Learned estimates of DFT results (not calculations).

With ML-r2SCAN+rVV10 with HSE06 band edges, we obtain for the B-type pentoxide-structured Nb2O5(111)–Ca(001) interface an n-type barrier height of 0.2 eV.